Learned estimates of DFT results for materials that may not exist (not calculations).

[ML-HSE06] calcium manganese tin oxide (Ca2MnSn2O8) (C2/m): birefringence Δn = 0.27